| formula | functional | remark | ΔE<sub>f</sub> [eV/atom] |
|---|---|---|---|
| amorphous La58Si32Al6Sc4 oxide | ML-r2SCAN meta-GGA | a learned potential made the glass | -3.47 |